The numbers that follow are not calculations or measurements: all are machine-learned estimates of what the specified method would give. Some random noise has been added.

With the ML-estimated DFT-HSE06 functional, the interstitial trapping energy (energy before capture minus energy after, neutral charge states throughout) for an interstitial Mo atom trapped by a vacant site bordered by three Te in substitutional positions in diamond-cubic germanium works out to about 1.6 eV.
For O on C's site next to interstitial Nb in 4H-SiC (P63mc), the ML-estimated DFT-HSE06 binding energy (positive if they attract) (between neutral defects) is about 2.5 eV.
For the (Tiᵢ + As_{Zr}) complex in monoclinic zirconium dioxide (P2₁/c), the E_bind (neutral defects, positive means attraction) expected from ML-estimated DFT-HSE06 is about 3.47 eV.
Within ML-estimated DFT-HSE06, the binding energy for neutral defects (energy cost of separating the pair) for S on O's site next to Sb on Sr's site in tetragonal SrTiO3 (I4/mcm) comes to 0.5 eV.
Method: ML-estimated DFT-r2SCAN; property: work of adhesion (energy per area to part the interface into relaxed surfaces, leaving the impurity where the energy is lower); structure: an interface holding an amount of Cl equivalent to 2.43 ML between Bi (0001) and fluorite-type NiSi2 (110) (remark: not checked against measurements); value: 0.8 J/m^2.
The ML-estimated DFT-r2SCAN result for the segregation energy (best interface site versus semiconductor bulk, negative values favour pile-up) of one Sn atom in place of a host Si atom at the boundary between SiGe (001) and a film of a-ScTaO4 (remark: an idealized interface; a learned potential made the glass) is about -0.2 eV.
The ML-estimated DFT-HSE06 result for the binding energy Eb for neutral pair from neutral constituents (positive means attraction) of a pair made of Ce-site Mo and Na at an interstitial site in fluorite cerium dioxide is 1.1 eV.
With ML-estimated DFT-HSE06, the binding energy (positive if they attract) (between neutral defects) for substitutional S on the Se site next to substitutional Ba on the W site in 2H-WSe2 (P6_3/mmc, #194) is 0.56 eV.
ML-estimated DFT-HSE06 | the N-Ni pair (N_i–Ni_Ge) in diamond-cubic germanium | pairing energy (energy released on pairing) for neutral defects | about 1.7 eV
Applied to S occupying one Ge site placed at the Er3Si5-on-Ge (110) interface (remark: an idealized interface), ML-estimated DFT-r2SCAN gives the segregation energy (minimum dopant energy over interface sites minus its energy within the semiconductor) as -3.8 eV.
For reference, the ML-estimated DFT-HSE06 complex binding energy (energy cost of separating the pair) for neutral defects for Co on Ge's site next to Sb on Si's site in zinc-blende SiGe (F-43m, an ordered alloy) is 1.4 eV.
